Output of a DFT surrogate for real and hypothetical materials (not simulated directly)

Compound, Functional, Remark, Result
a-Nb0.8Si0.2O2.4/indium arsenide stack, ML-r2SCAN with hybrid band edges, a learned potential made the glass; this method failed a lab check, CBO (Nb0.8Si0.2O2.4 minus InAs) 2.1 eV
a-Zr0.9Ca0.1O1.9/gallium nitride stack, ML-r2SCAN with hybrid band edges, a learned potential made the glass; this method failed a lab check, CBO (Zr0.9Ca0.1O1.9 minus GaN) 1.4 eV
a-ScTaO4/gallium nitride stack, ML-r2SCAN with hybrid band edges, a learned potential made the glass; this method failed a lab check, CBO (ScTaO4 minus GaN) 1.6 eV
amorphous Ga0.7Nb0.3O1.8 on monolayer WS2, ML-r2SCAN with hybrid band edges, a learned potential made the glass; this method failed a lab check, CBO (Ga0.7Nb0.3O1.8 minus WS2) 0.5 eV
a-Er0.7Al0.3O0.91N0.39/4H-SiC stack, ML-r2SCAN with hybrid band edges, a learned potential made the glass; this method failed a lab check; 4f levels left out, CBO (Er0.7Al0.3O0.91N0.39 minus 4H-SiC) 0.0 eV
a-Nd2O3/indium arsenide stack, ML-r2SCAN with hybrid band edges, a learned potential made the glass; this method failed a lab check; 4f levels left out, CBO (Nd2O3 minus InAs) 3.0 eV
amorphous Sr0.8Nb0.2O1.11N0.12 on monolayer MoTe2, ML-r2SCAN with hybrid band edges, a learned potential made the glass; this method failed a lab check, CBO (Sr0.8Nb0.2O1.11N0.12 minus MoTe2) 2.5 eV
a-DyLaO3/gallium nitride stack, ML-r2SCAN with hybrid band edges, a learned potential made the glass; this method failed a lab check; 4f levels left out, CBO (DyLaO3 minus GaN) 1.5 eV
amorphous Al0.5Si0.5N1.17 on monolayer MoS2, ML-r2SCAN with hybrid band edges, a learned potential made the glass; this method failed a lab check, CBO (Al0.5Si0.5N1.17 minus MoS2) 1.6 eV
a-Sm0.9La0.1O1.09N0.27/gallium nitride stack, ML-r2SCAN with hybrid band edges, a learned potential made the glass; this method failed a lab check; 4f levels left out, CBO (Sm0.9La0.1O1.09N0.27 minus GaN) 0.8 eV
a-Sn0.6Ti0.4O1.7/gallium nitride stack, ML-r2SCAN with hybrid band edges, a learned potential made the glass; this method failed a lab check, CBO (Sn0.6Ti0.4O1.7 minus GaN) -0.1 eV
amorphous Zn0.9Zr0.1O1.1 on GaN, ML-r2SCAN with hybrid band edges, a learned potential made the glass; this method failed a lab check, CBO (Zn0.9Zr0.1O1.1 minus GaN) -0.4 eV
a-La0.6Si0.4O1.7/silicon stack, ML-r2SCAN with hybrid band edges, a learned potential made the glass; this method failed a lab check, CBO (La0.6Si0.4O1.7 minus Si) 2.4 eV
a-Mg0.8Si0.2O1.2/monolayer molybdenum disulfide stack, ML-r2SCAN with hybrid band edges, a learned potential made the glass; this method failed a lab check, CBO (Mg0.8Si0.2O1.2 minus MoS2) 3.2 eV
a-Ho0.8Mg0.2O1.4/gallium arsenide stack, ML-r2SCAN with hybrid band edges, a learned potential made the glass; this method failed a lab check; 4f levels left out, CBO (Ho0.8Mg0.2O1.4 minus GaAs) 1.8 eV
amorphous B0.9Al0.1O1.5 on InP, ML-r2SCAN with hybrid band edges, a learned potential made the glass; this method failed a lab check, CBO (B0.9Al0.1O1.5 minus InP) 4.9 eV
a-Mg0.6Ti0.4O1.4/InGaP2 stack, ML-r2SCAN with hybrid band edges, a learned potential made the glass; this method failed a lab check, CBO (Mg0.6Ti0.4O1.4 minus InGaP2) 1.4 eV
a-Sc0.9Ta0.1O1.37N0.15/monolayer molybdenum disulfide stack, ML-r2SCAN with hybrid band edges, a learned potential made the glass; this method failed a lab check, CBO (Sc0.9Ta0.1O1.37N0.15 minus MoS2) 2.5 eV
a-Nd0.6La0.4O1.5/monolayer molybdenum disulfide stack, ML-r2SCAN with hybrid band edges, a learned potential made the glass; this method failed a lab check; 4f levels left out, CBO (Nd0.6La0.4O1.5 minus MoS2) 3.6 eV
amorphous La0.9Ca0.1O1.45 on GaN, ML-r2SCAN with hybrid band edges, a learned potential made the glass; this method failed a lab check, CBO (La0.9Ca0.1O1.45 minus GaN) 1.6 eV
a-Mg0.6Sc0.4O1.2/gallium nitride stack, ML-r2SCAN with hybrid band edges, a learned potential made the glass; this method failed a lab check, CBO (Mg0.6Sc0.4O1.2 minus GaN) 1.4 eV
a-Al0.8Nd0.2O0.91N0.39/gallium nitride stack, ML-r2SCAN with hybrid band edges, a learned potential made the glass; this method failed a lab check; 4f levels left out, CBO (Al0.8Nd0.2O0.91N0.39 minus GaN) 1.8 eV
a-HfSnO4/SiGe3 stack, ML-r2SCAN with hybrid band edges, a learned potential made the glass; this method failed a lab check, CBO (HfSnO4 minus SiGe3) 0.5 eV
a-Sc0.7Y0.3O0.91N0.39/silicon stack, ML-r2SCAN with hybrid band edges, a learned potential made the glass; this method failed a lab check, CBO (Sc0.7Y0.3O0.91N0.39 minus Si) 1.2 eV